Values estimated by a neural network for possibly hypothetical materials

Cd0.25Mg0.75S/Si0.40625Ge0.59375 on Si(001); ML-HSE06 with spin–orbit coupling (remark: this method failed a lab check); valence band offset ΔEv (positive if lower in Si₀.₄₀₆₂₅Ge₀.₅₉₃₇₅): -2.23 eV
junction between AlAs₁₋ₓSbₓ (x = 0.9375) and AlSb, (001) orientation, at the in-plane lattice constant of In₀.₅Al₀.₅As; ML-HSE06 with spin–orbit coupling (remark: this method failed a lab check); conduction band offset ΔEc (positive if lower in AlAs₀.₀₆₂₅Sb₀.₉₃₇₅): -0.02 eV
Sr2Tm5O3N4 (I4/mmm), (213) surface; ML-r²SCAN+rVV10; vacuum work function: 2.44 eV
C2/m Y2Si2O7(010) on Immm CsS(011); ML-r²SCAN+rVV10 with HSE06 band edges; valence band offset ΔEv (positive if lower in CsS): -1.95 eV
K3Sr2LuGeF14 (P1), at 300 K; ML-r²SCAN; lattice thermal conductivity without isotope scattering: 0.88 W/mK
Sr(111) on Ga2O3(0001) (corundum structure); ML-r²SCAN+rVV10 (remark: this method failed a lab check); separation work: 2.15 J m-2
cubic Si(100) grown on trigonal SrZn₂As₂(0001); ML-r²SCAN+rVV10 (remark: this method failed a lab check); ideal work of separation (W_sep): 1.38 J m-2
Ti₃Ta/a-HfO₂, interfacial oxygen 4.5 nm⁻²; ML-r²SCAN (remark: a learned potential made the glass; this method failed a lab check); effective work function of the metal on the dielectric: 3.68 eV
SrIn₅PtAu₂ (P3m1), (011̄1)-oriented surface; ML-RPBE; RPBE adsorption energy of N: 1.24 eV
MoB(112)–Ni(111) interface; ML-r²SCAN+rVV10 (remark: this method failed a lab check); separation work: 4.51 J m-2
V11Co8PdSe8S16 (Pmn21); ML-r²SCAN; electron-phonon resistivity at 300 K: 141 μΩ-cm
Cs₂AgF₈ (C2/m); ML-HSE06; estimated band gap: 2.27 eV
Na4SiV2O7·2H2O (P-4), neutral Si vacancy, Si-rich; ML-r²SCAN+rVV10; defect formation enthalpy ΔHf: 6.85 eV
Be₂Ge₂As₃Sb (C2), Ge vacancy defect, in the growth that favours it most; ML-r²SCAN with HSE06 band edges (remark: further charges may be stable); E_form (EF at midgap): 1.74 eV
DyAl₃C₃ (Pbca), (010)-oriented surface, from the bulk band edges; ML-r²SCAN (remark: 4f levels left out); VBM depth below vacuum: 3.71 eV
Bi₂O₃(010)–Mo(110) interface; ML-r²SCAN+rVV10 (remark: this method failed a lab check); separation work: 1.88 J m-2
amorphous B54Na27Fe19 oxide; ML-r²SCAN+rVV10 (remark: a learned potential made the glass); formation energy per atom: -2.40 eV atom⁻¹
Immm RbO(001) on P42/mnm TiO2(100); ML-r²SCAN+rVV10 with HSE06 band edges; valence band offset ΔEv (positive if lower in TiO₂): 2.22 eV
LiBe₄SbO₇ (P6₃mc); ML-r²SCAN; effective mass of a hole (m*h): 3.20 m₀
C6H2N6O2 (P21/c); ML-r²SCAN+rVV10; estimated band gap: 2.73 eV
junction between BaSnₓTi₁₋ₓO₃ (x = 0.25) and KₓNa₁₋ₓTaO₃ (x = 0.5), (001) orientation, at the in-plane lattice constant of SrTiO₃; an ML model of a dielectric-dependent hybrid with spin–orbit coupling (remark: this method failed a lab check); valence band offset ΔEv (positive if lower in K₀.₅Na₀.₅TaO₃): 0.26 eV
Al₂In₂Te₃S₃ (P1̄); ML-r²SCAN; effective mass of a hole (m*h): 1.18 m₀
ZnH₂C₄O₄ (C2/c), zinc–carbon anti-site defect pair, charge: 0; ML-r²SCAN; formation energy of a close antisite pair: 2.67 eV
LiNO₃ (R3̄c), (101̄7)-oriented surface; ML-r²SCAN; γ_surf: 0.27 J m-2